Output of a DFT surrogate for known or invented materials (not first-principles results).

- Ca3(AlO3)2(0001) (R-3c, #167): ML-r²SCAN ionization energy 5.2 eV
- Zn4Ni4PdPt7S24(001) (P21/c, #14): ML-r²SCAN+rVV10 ionization energy 5.5 eV
- CaMgAl2Ge2N6 (P21), (101) surface: ML-r²SCAN ionization energy 4.5 eV
- Sr3W2O9(21-1) (C2/c, #15): ML-r²SCAN ionization energy 6.8 eV
- Au2O3(100) (Pna21, #33): ML-r²SCAN+rVV10 ionization energy 6.6 eV
- TiTcO4(0001) (R32, #155): ML-r²SCAN+rVV10 ionization energy 6.5 eV
- TlLuTe2(0001) (R-3m, #166): ML-r²SCAN ionization energy 3.6 eV
- Ba2N2Te(11-1) (C2/c, #15): ML-r²SCAN ionization energy 2.7 eV
- ScIn3S6 (R-3), (01-12) surface: ML-r²SCAN ionization energy 6.3 eV
- Ba2Sc2O4(CO3) (P-3m1, #164), (0001) surface plane: ML-r²SCAN ionization energy 3.9 eV
- Al2Si2O7(10-1) (C2/c, #15): ML-r²SCAN ionization energy 8.1 eV
- YbGdY2In2S9(10-10) (P63, #173): ML-r²SCAN ionization energy 6.1 eV
- AgGaSe2(102) (I-42d, #122): ML-r²SCAN+rVV10 ionization energy 5.8 eV
- KBiZnO2(SO4) (Pnma, #62), (101) surface plane: ML-PBEsol ionization energy 5.5 eV
- NaBa4O4F(310) (I4/m, #87): ML-r²SCAN ionization energy 3.1 eV
- BaCd2Sb2(10-11) (P-3m1, #164): ML-r²SCAN+rVV10 ionization energy 3.9 eV